Within ML-r2SCAN+rVV10, CsCaTlGeCl6 [Cm, monoclinic] is found to have an electron density of states mass of 1.51 m_e.